Learned estimates of DFT results (not calculations):

formula, functional, remark, electron barrier from the first layer into the second [eV]
AlAs0.3125P0.6875/ZnSe0.75Te0.25 heterojunction (substrate: GaAs(001)), ML-HSE06 + SOC, this method failed a lab check, 0.3
In0.1875Ga0.8125As/ZnS0.3125Se0.5Te0.1875 heterojunction (substrate: GaAs(001)), ML-HSE06 + SOC, this method failed a lab check, 0.4
GaAs0.875P0.125/Al0.4375Ga0.5625As0.3125P0.6875 heterojunction (substrate: AlAs(001)), ML-HSE06 + SOC, this method failed a lab check, 0.0
Zn0.5625Cd0.4375Se/Cd0.875Mg0.125S0.6875Se0.3125 heterojunction (substrate: InP(001)), ML-HSE06 + SOC, this method failed a lab check, -0.2
In0.5Al0.5As0.3125Sb0.6875/AlAs0.875P0.125 heterojunction (substrate: InP0.6875Sb0.3125(001)), ML-HSE06 + SOC, this method failed a lab check, -0.3
MgS0.4375Te0.5625/Zn0.9375Cd0.0625Te on InP(001), ML-HSE06 + SOC, this method failed a lab check, 0.1
Al0.6875Ga0.3125As0.875P0.125/In0.125Al0.875P heterojunction (substrate: GaAs(001)), ML-HSE06 + SOC, this method failed a lab check, -0.4
Si0.8125Ge0.1875/Si0.34375Ge0.625Sn0.03125 on Si0.5Ge0.5(001), ML-HSE06 + SOC, this method failed a lab check, 0.4
In0.1875Al0.125Ga0.6875As0.375P0.625/GaAs heterojunction (substrate: GaP(001)), ML-HSE06 + SOC, this method failed a lab check, 0.0
In0.125Ga0.875P/AlAs0.5P0.5 heterojunction (substrate: GaP(001)), ML-HSE06 + SOC, this method failed a lab check, -0.5
Hg0.1875Mg0.8125S/In0.3125Al0.3125Ga0.375P heterojunction (substrate: GaAs(001)), ML-HSE06 + SOC, this method failed a lab check, 0.3
GaP0.125Sb0.875/Hg0.5625Cd0.4375S0.75Te0.25 heterojunction (substrate: Hg0.5Mg0.5Se(001)), ML-HSE06 + SOC, this method failed a lab check, -1.0
GaAs/Zn0.8125Mg0.1875S0.75Te0.25 on InP(001), ML-HSE06 + SOC, this method failed a lab check, 0.5
AlAs0.5Sb0.5/InAs0.1875P0.8125 heterojunction (substrate: GaAs0.25Sb0.75(001)), ML-HSE06 + SOC, this method failed a lab check, -0.7
Zn0.5Cd0.5S/Ge on GaAs(001), ML-HSE06 + SOC, this method failed a lab check, 0.2
In0.25Ga0.75Sb/In0.3125Al0.5625Ga0.125Sb heterojunction (substrate: InP(001)), ML-HSE06 + SOC, this method failed a lab check, 0.1